Estimates for ideal, clean interfaces

With estimated r2SCAN+rVV10, we obtain for Fm-3m TaC(100) on Cmce Ba2PdF6(100) (remark: this method failed a lab check: work of separation) a work of separation of 1.4 J/m².
With estimated r2SCAN+rVV10, we obtain for a LaRh(010)/NiSi2(111) junction a work of separation of 2 J/m².
Calculations on a RuB2(100)/ZrB12(111) junction with estimated r2SCAN+rVV10 yield a work of separation of 4.7 J/m².
Calculations on a RuO2(110)/Tm(0001) junction with estimated r2SCAN+rVV10 yield a work of separation of 6 J/m².
Calculations on I41md NbAs(001) on P63/mmc Co(10-11) with estimated r2SCAN+rVV10 yield a work of separation of 4.7 J/m².
Calculations on Pm-3m FeCo(110) on P4/nmm ZrS(001) with estimated r2SCAN+rVV10 yield a work of separation of 2 J/m².
Calculations on a Ti5Si3(0001)/Ir4Si5(10-1) junction with estimated r2SCAN+rVV10 yield a work of separation of 3.6 J/m².
Calculations on a ScNi2(100)/ScPt3(111) junction with estimated r2SCAN+rVV10 yield a work of separation of 4 J/m².
Calculations on Pm-3m ErMg(110) on P21/c LaTaO4(001) with estimated r2SCAN+rVV10 (remark: this method failed a lab check: work of separation) yield a work of separation of 1.7 J/m².
With estimated r2SCAN+rVV10, we obtain for a LaPt2(110)/Hf5Ge3(10-10) junction a work of separation of 4.1 J/m².
Calculations on Fm-3m Au(111) on Fm-3m RbCl(100) with estimated r2SCAN+rVV10 (remark: this method failed a lab check: work of separation) yield a work of separation of 0.4 J/m².
Calculations on an Ag(100)/HoHg(100) junction with estimated r2SCAN+rVV10 yield a work of separation of 2.3 J/m².